ML estimates

Within ML-r2SCAN+U, Ra2AlMoO6 (I4/mmm) is found to have a conduction-band effective mass of 1.62 m_e.

monoclinic Ga3CoTe4Rh4O24 (C2/c, no. 15) was studied in ML-r²SCAN, where its conduction-band effective mass equals 5.9 m_e.

monoclinic CsCaCeBr4 (P21/m, no. 11) was studied in ML-r2SCAN+rVV10, where its conduction-band effective mass equals 12.1 m_e.

Within ML-r²SCAN, monoclinic Pd2MnF7 (C2/c, no. 15) is found to have a conduction-band effective mass of 3.9 m_e.

monoclinic Rb3Pu4TlSn4Te3Se9 (P21, no. 4) was studied in ML-r2SCAN+rVV10, where its conduction-band effective mass equals 15.1 m_e.

rhombohedral TlCaSeCl (R3m, no. 160) was studied in ML-r2SCAN+rVV10, where its conduction-band effective mass equals 0.82 m_e.

monoclinic KTbHgTe3 (P2/m, no. 10) was studied in ML-r2SCAN+rVV10, where its conduction-band effective mass equals 0.34 m_e.

triclinic potassium pentavanadate (P-1, no. 2) was studied in ML-r²SCAN, where its conduction-band effective mass equals 8.1 m_e.